Estimates, from a fitted model

Columns: ML-estimated formation enthalpy [eV/atom]; ML-estimated Debye temperature [kelvin]; ML-estimated T_m [kelvin]
K2SnF6 -3.0 257 979
Mn₁.₂C₁.₈N₁.₉₅ 0.04 316 869
Ba₃ZrTi₂O₉ -3.5 481 2191
Ta4Ti -0.03 248 2531
Tl₂Al₂ 0.09 131 622
Nd2N4O13 -1.3 294 894
ZrSn₃ -0.45 262 1323
I₀.₀₃₃₅Ir₀.₆₃₆₅Se₂ -0.38 250 1339
CrCu₂ (space group #194) 0.08 365 1389
Li3FeF6 -2.9 500 952
PSbTe -0.05 201 748
Sr(BrO₃)₂ (strontium bromate) -0.8 257 776
SbAuO₃ (space group #148) -1.0 275 1187
Ge2Ag 0.10 245 707
Zr₀.₉Ti₀.₁C₀.₉₆ -1.1 712 3444
Mg₀.₂Ni₀.₈O -1.6 640 2234